Values estimated by a neural network for materials that may not exist.

Calculations on CsSmSe$_{2}$ [R$\bar{3}$m] with ML-r2SCAN+rVV10 yield a stiffness coefficient c$_{13}$ of 25 GPa. With ML-r2SCAN meta-GGA, we obtain for Ho$_{4}$Zn$_{5}$Ge$_{6}$ [P222] a stiffness coefficient c$_{13}$ of 43 GPa. With ML-r2SCAN meta-GGA, we obtain for SrHoMnNbO6 [P21/c] a stiffness coefficient c$_{13}$ of 108 GPa. Calculations on Ba$_{2}$ZnSn$_{2}$Ge [Cm] with ML-r2SCAN meta-GGA yield a stiffness coefficient c$_{13}$ of 20 GPa. Calculations on CaHf$_{4}$Al$_{5}$ [P4/mmm] with ML-r2SCAN meta-GGA yield a stiffness coefficient c$_{13}$ of 66 GPa. Calculations on Ca$_{9}$Si$_{6}$Ir$_{7}$Rh$_{14}$ [R$\bar{3}$m] with ML-r2SCAN meta-GGA yield a stiffness coefficient c$_{13}$ of 106 GPa. With ML-r2SCAN meta-GGA, we obtain for SrIr$_{2}$PdGa$_{4}$ [R$\bar{3}$m] a stiffness coefficient c$_{13}$ of 52 GPa. Calculations on MgAg$_{2}$Pd$_{2}$ [C2/m] with ML-r2SCAN meta-GGA yield a stiffness coefficient c$_{13}$ of 83 GPa. Calculations on ordered Cr$_{2}$Ge$_{0.5}$Si$_{0.5}$C [P$\bar{6}$m2] with ML-r2SCAN meta-GGA yield a stiffness coefficient c$_{13}$ of 106 GPa. With ML-r2SCAN meta-GGA, we obtain for LiBi$_{2}$VO$_{6}$ [P$\bar{3}$] a stiffness coefficient c$_{13}$ of 25 GPa. With ML-r2SCAN+rVV10, we obtain for La$_{3}$PuSe$_{2}$ [P$\bar{3}$m1] a stiffness coefficient c$_{13}$ of 44 GPa. Calculations on ordered YMg$_{0.5}$Zn$_{1.5}$Ga$_{2}$ [P$\bar{4}$m2] with ML-r2SCAN meta-GGA yield a stiffness coefficient c$_{13}$ of 55 GPa. With ML-r2SCAN meta-GGA, we obtain for Hf$_{3}$Ru$_{2}$Ir [P$\bar{3}$m1] a stiffness coefficient c$_{13}$ of 150 GPa. With ML-r2SCAN meta-GGA, we obtain for V2Pt3Se8 [Pbam] a stiffness coefficient c$_{13}$ of 16 GPa. With ML-r2SCAN meta-GGA, we obtain for Ce$_{4}$Y$_{4}$Fe$_{13}$B$_{6}$P$_{6}$ [Pmma] a stiffness coefficient c$_{13}$ of 64 GPa. Calculations on Co$_{22}$H$_{24}$O$_{4}$Se$_{2}$ [P$\bar{1}$] with ML-r2SCAN+rVV10 yield a stiffness coefficient c$_{13}$ of 59 GPa. Calculations on In$_{5}$CO$_{4}$ [R$\bar{3}$m] with ML-r2SCAN meta-GGA yield a stiffness coefficient c$_{13}$ of 77 GPa. Calculations on CaMnGe [P4/nmm] with ML-r2SCAN meta-GGA yield a stiffness coefficient c$_{13}$ of 31 GPa. With ML-r2SCAN meta-GGA, we obtain for Ti$_{2}$ZrNi$_{4}$As$_{4}$ [Pm] a stiffness coefficient c$_{13}$ of 95 GPa. Calculations on DyZnSi$_{2}$ [Cmcm] with ML-r2SCAN meta-GGA yield a stiffness coefficient c$_{13}$ of 64 GPa. Calculations on Cr$_{4}$GaPNi$_{2}$ [P$\bar{6}$m2] with ML-r2SCAN meta-GGA yield a stiffness coefficient c$_{13}$ of 62 GPa. With ML-r2SCAN meta-GGA, we obtain for PuCo$_{10}$Cu$_{12}$Os$_{2}$ [Immm] a stiffness coefficient c$_{13}$ of 123 GPa. Calculations on BaBiOsO$_{6}$ [P$\bar{3}$1c] with ML-r2SCAN meta-GGA yield a stiffness coefficient c$_{13}$ of 46 GPa. Calculations on Ni$_{2}$ZnSi [P4/mmm] with ML-r2SCAN meta-GGA yield a stiffness coefficient c$_{13}$ of 169 GPa.